compound & space group & case & theory & remark & result \\
\hline
Cs4La3Ti3WO18 & No. 5 & - & ML-r2SCAN+U & without LO-TO splitting & top zone-centre optical mode 956 cm^-1 \\
RaPdSe2 & Cmcm & (110) surface & ML-r2SCAN+rVV10 & - & E_vac − E_VBM 3.48 eV \\
amorphous Al52H27N21 (1.981 g/cc) & - & - & ML-r2SCAN+rVV10 & a learned potential made the glass & energy of formation ΔE_f -0.68 eV/atom \\
Cs2CuPS4 (111) & No. 70 & from the bulk band edges & ML-r2SCAN+rVV10 & - & E_vac − E_VBM 3.85 eV \\